| formula | space group | case | method | remark | ionization potential [eV] |
|---|---|---|---|---|---|
| NaMgSb(001) slab | P4/nmm, tetragonal | from the bulk band edges | ML-r²SCAN | - | 3.25 |
| LaVO4 (lanthanum vanadate) | C2/c, monoclinic | (110) slab, from the bulk band edges | ML-r²SCAN | - | 5.63 |
| Mg3O2S(010) slab | Cc, monoclinic | from the bulk band edges | ML-r²SCAN+rVV10 | - | 5.87 |
| BaSmCuSe3(010) slab | Cmcm, orthorhombic | from the bulk band edges | ML-HSE06 | 4f levels left out | 3.10 |
| BaCuBSe3(001) slab | C2/m, monoclinic | from the bulk band edges | ML-r²SCAN+rVV10 | - | 4.63 |
| AgCa3OsO6(11-20) slab | R-3c, rhombohedral | from the bulk band edges | ML-HSE06 | - | 3.99 |
| SrSnF4(010) slab | P-1, triclinic | from the bulk band edges | ML-HSE06 | - | 6.18 |
| Tl3Nb2Br9(0001) slab | P6_3/mmc, hexagonal | from the bulk band edges | ML-r²SCAN+rVV10 | - | 4.99 |
| Al2SnO5 | Cmcm | (010) surface, from the bulk band edges | ML-HSE06 | - | 9.21 |
| Ag2ZnB6O11(100) slab | C2/c, monoclinic | from the bulk band edges | ML-HSE06 | - | 7.28 |
| BaCa7F16 | Fm-3m | (100) surface, from the bulk band edges | ML-r²SCAN | - | 7.52 |
| Pb5Hf4ZrO15(001) slab | Pmmm, orthorhombic | from the bulk band edges | ML-HSE06 | - | 5.33 |
| O (oxygen) | P3_221, trigonal | (10-10) slab, from the bulk band edges | ML-HSE06 | - | 7.72 |
| RbCrV2O7(001) slab | P2/c, monoclinic | from the bulk band edges | ML-r²SCAN+U | - | 5.14 |
| β-calcium tetraborate(110) slab | - | from the bulk band edges | ML-HSE06 | - | 8.00 |
| Sr2Nd2SiO7(01-1) slab | P-1, triclinic | from the bulk band edges | ML-r²SCAN | 4f levels left out | 5.30 |